formula, space group, theory, root mean square (RMS) electron velocity on the Fermi surface [×10⁵ m/s]
PdCoZn, Cm, ML-DFT (r2SCAN), 6.0
CdTiMnCo, F-43m, ML-DFT (r2SCAN), 3.6
IrPt3Ag2, P-3m1, ML-DFT (r2SCAN), 5.5
Y2Mo4As3C3, C2/c, ML-DFT (r2SCAN), 2.6
Ba2SnSbN, P4/mmm, ML-DFT (r2SCAN), 6.5
DyZr3Ni4Ge6, C2/m, ML-DFT (r2SCAN), 2.9
SrMgAuSn2, P4/nmm, ML-DFT (r2SCAN), 8
HfNb4O6, P4/mmm, ML-DFT (r2SCAN), 4.9
Nb2Fe3Ni2, C2/m, ML-DFT (r2SCAN), 2.4
CoGeSi2, P21/m, ML-DFT (r2SCAN), 5.3
RuPtSe2, P-4m2, ML-DFT (r2SCAN), 3.5
MoMnNiGa, F-43m, ML-DFT (r2SCAN), 3.4